ML-DFT-HSE06 predicts that substitutional Gd on the Dy site (Gd_Dy) in DyMg₂Cr₃S₈ [R-3m, No. 166] (remark: further charges may be stable; 4f levels left out) has an E(+/0) - E_VBM of 0.01 eV.
ML-DFT-HSE06 gives a S interstitial (Sᵢ) in Li₅AlS₄ [Pnma, No. 62] (remark: further charges may be stable) an E(+/0) - E_VBM of 0.64 eV.
ML-DFT-HSE06 predicts that substitutional O on the N site (O_N) in Cu(C₄H₄N₂)(SCN) [P2₁, No. 4] (remark: further charges may be stable) has an E(+/0) - E_VBM of 1.11 eV.
ML-DFT-HSE06 predicts that a F vacancy defect (Vac_F) in BaHfF₆ [Cmme, No. 67] (remark: further charges may be stable) has an E(+/0) - E_VBM of 8.06 eV.
ML-DD-RSH-CAM predicts that substitutional Al on the Zn site (Al_Zn) in ordered ZnSe₀.₂₅S₀.₇₅ [P-62m, No. 189] (remark: further charges may be stable) has an E(+/0) - E_VBM of 3.46 eV.
ML-r²SCAN+rVV10 with HSE06 band edges predicts that Se vacancy in TeSe2 [P-3m1] (remark: further charges may be stable) has an E(+/0) - E_VBM of 0.31 eV.
ML-DFT-HSE06 gives Dy on Ga's site in AgHg2GaS4 [I-42m] (remark: further charges may be stable; 4f levels left out) an E(+/0) - E_VBM of 0.19 eV.
ML-DFT-HSE06 gives a S vacancy defect (Vac_S) in Li₄Zn₅Ag₆Sn₅S₂₀ [I-42m, No. 121] (remark: further charges may be stable) an E(+/0) - E_VBM of 0.35 eV.